Learned estimates of DFT results for real and hypothetical materials (not simulated directly).

crystal & symmetry & theory & RI at 589 nm \\
\hline
RaCa6O(AsO4)4 & R-3m & ML-r2SCAN shifted to the HSE06 gap & 1.76 \\
TiTaLi2O4 & Pnma & ML-r2SCAN+U shifted to the HSE06 gap & 2.97 \\